Throughout this document, values are a machine-learned model's estimates of what the named functional would produce, not calculations or measurements. Some random noise has been added.

System: an interface between amorphous TiO2 and Ge(001) containing the S_i defect (remark: an idealized interface; a learned potential made the glass); functional: ML-predicted r2SCAN; interfacial dopant segregation energy: -1.0 eV.
Property: binding energy (neutral pair relative to its separate neutral parts, positive if bound); system: the 1NN complex of an extra H atom between lattice sites with Cu at a site normally held by Ge in SiGe (F-43m); ML-predicted HSE06 value: about 1.7 eV.
We consider Au occupying one Ge site adjacent to Sc occupying one Si site in SiGe (F-43m), for which the ML-predicted HSE06 pair binding strength (energy by which the neutral pair lies below its separate neutral constituents) is 1.6 eV.
ML-predicted r2SCAN puts the relaxed separation work for V(110) bonded to TeO2(101) (paratellurite structure) with a sheet density of 5.8e14 Mn atoms per cm² in between (remark: not checked against measurements) at about 4.20 J/m².
Entry for a film of Cu(001) on ζ-Fe2N-type Mo2C(111) with 6.1 atoms/nm² of H at the interface (remark: this method has passed no lab check, and failed one on pairs that react): ML-predicted r2SCAN+rVV10 relaxed work of separation (impurity left on the energetically preferred surface) = 2.61 J/m2.
[ML-predicted r2SCAN] The segregation energy (best interface site versus semiconductor bulk, negative values favour pile-up) for substitutional C at the buried interface of LaC2-covered Si(001) (remark: an idealized interface) is -0.2 eV.
The entry for a complex of substitutional Se on the N site and the Sn_Si substitutional defect at nearest-neighbour separation in β-Si3N4 records the ML-predicted HSE06 pair binding strength (energy by which the neutral pair lies below its separate neutral constituents) as about 0.83 eV.
Q: What is the ML-predicted r2SCAN+rVV10 relaxed adhesion energy (work per area to split the interface, minimized over which surface keeps the impurity) for the Ni(001)/rock salt-type MgO(001) boundary decorated with Cr at an areal density of 11.4 nm^-2 (remark: this method failed a lab check: a work of adhesion's change between two substrates)? A: about 1.43 J/m2.
